Machine-learning estimates, not calculations

At the ML-estimated HSE06 level, the 1NN complex of a single C interstitial with Sc on the Zr sublattice in monoclinic ZrO2 (space group P21/c) shows a complex binding energy, Sc_Zr(-1) + C_i(+1) → Sc_Zr–C_i(0) of 0.59 eV. According to ML-HSE06, N on Si's site next to Nb on Si's site in diamond cubic Si has a binding energy (positive if they attract) (Fermi level at mid-gap) of 1.54 eV. According to ML-estimated HSE06, the Na_i defect immediately neighbouring the O monovacancy in α-quartz SiO2 has a binding energy, neutral complex from neutral partners of 1.35 eV. At the estimated HSE06 level, the In_Hf-Y_Hf pair in monoclinic HfO2 (space group P21/c) shows a binding energy (positive if they attract) (between neutral defects) of 1.06 eV. According to ML-predicted HSE06, an extra, interstitial Cu atom next to a Ti interstitial in rutile TiO2 has a binding energy associated with Cu_i(+1) + Ti_i(+4) → Cu_i–Ti_i(+5) of 0.3 eV. According to ML-HSE06, Ca occupying one Al site and S on the O sublattice on neighbouring sites in α-Al2O3 has a pair binding energy (Ca_Al(+1) + S_O(+3) → Ca_Al–S_O(+4)) of 3.21 eV. According to ML-predicted HSE06, B on the In sublattice immediately neighbouring the Fe-on-In substitution in zinc-blende InP (space group F-43m) has a neutral complex dissociation energy of -0.02 eV. At the ML-HSE06 level, the Li_i defect paired with Mo on the C sublattice at nearest-neighbour distance in cubic diamond (C) shows a binding energy of the complex formed via Mo_C(0) + Li_i(0) → Mo_C–Li_i(0) of 3.02 eV. At the ML-estimated HSE06 level, the Y_Hf-V_Hf pair in HfZrO4 (space group Pc) (an ordered alloy) shows a neutral-state association energy of 0.86 eV. According to estimated HSE06, P on N's site next to interstitial Fe in wurtzite GaN has a binding energy (positive if they attract) (between neutral defects) of 0.23 eV. At the surrogate HSE06 level, Ti on the Al site next to a Mn interstitial in 2H-AlN shows a stabilization energy of the pair in Ti_Al(+1) + Mn_i(+1) → Ti_Al–Mn_i(+2) of -0.12 eV. According to surrogate HSE06, a nearest-neighbor pair of a missing Si atom and a Ca atom occupying a C site in 4H-SiC (space group P63mc) has a binding energy, neutral complex from neutral partners of 5.67 eV.